Estimated by a model fitted to DFT

crystal & symmetry & case & functional & remark & result \\
\hline
β-Si3N4 & - & N at an interstitial site directly beside the Sn_Si substitutional defect & ML-estimated HSE06 & shallow levels aren't counted & transition level above valence band (+1/0) 1.59 eV \\
α-Al2O3 & - & complex of interstitial Cu and an extra, interstitial H atom & estimated HSE06 & shallow levels aren't counted & energy of the 0/-2 transition above the valence band top 7.71 eV \\
HfO2 & Pca21 & C_O-Lu_Hf complex & ML-predicted HSE06 & - & binding energy of the pair in charge state +5 1.22 eV \\
2H-WSe2 & - & Ag substituting for W paired with Ca substituting for W at nearest-neighbour distance & ML-HSE06 & - & neutral binding energy 1.3 eV \\
bixbyite Sc2O3 & - & Mg on the Sc site next to an extra, interstitial Cr atom & ML-predicted HSE06 & - & energy lowering upon pairing, Mg_Sc(-1) + Cr_i(+3) → Mg_Sc–Cr_i(+2) 1.42 eV \\
zincite (ZnO) & - & B_Zn-Nb_Zn complex & surrogate HSE06 & shallow levels aren't counted & ε(+4/+3) above the valence band maximum 1.21 eV \\
rock-salt MgO & - & substitutional Na on the Mg site as a nearest neighbour of C occupying one Mg site & ML-predicted HSE06 & - & charge-neutral pair binding energy 4.64 eV \\
bixbyite In2O3 & - & W_In substitution beside I in place of one O atom & ML-estimated HSE06 & - & binding energy of the complex formed via I_O(+1) + W_In(+3) → I_O–W_In(+4) -1.19 eV \\
2H-MoS2 & P63/mmc & Be_Mo-Ni_i pair & estimated HSE06 & - & defect-pair binding energy for Be_Mo(-2) + Ni_i(0) → Be_Mo–Ni_i(-2) 1.55 eV \\
hexagonal La2O3 & - & C_La-V_O pair & estimated HSE06 & - & binding energy (positive if they attract) (C_La(-4) + v_O(0) → C_La–v_O(-4)) 1.54 eV \\
rutile SnO2 & - & complex of germanium replacing a tin atom and titanium substituting for tin & ML-predicted HSE06 & - & neutral binding energy 0.03 eV \\
bulk 2H-WS2 & - & nearest-neighbor pair of gallium at a tungsten site and carbon substituting for sulfur & ML-HSE06 & - & binding energy associated with C_S(-1) + Ga_W(-2) → C_S–Ga_W(-3) -0.5 eV \\
zinc-blende GaAs & - & complex of C replacing an As atom and a Cl interstitial & ML-estimated HSE06 & - & charge-neutral pair binding energy 1.62 eV \\
α-quartz SiO2 & - & V_O defect and P occupying one O site side by side & surrogate HSE06 & - & binding energy for P_O(-1) + v_O(0) → P_O–v_O(-1) 0.83 eV \\
AlN & - & interstitial Cr atom in charge state +2, wurtzite & estimated r2SCAN & - & migration barrier 2.4 eV \\
monoclinic ZrO2 & - & nearest-neighbor pair of Mo at a Zr site and substitutional Ba on the Zr sublattice & ML-HSE06 & - & binding energy (attraction positive) for Ba_Zr(0) + Mo_Zr(+2) → Ba_Zr–Mo_Zr(+2) 0.21 eV \\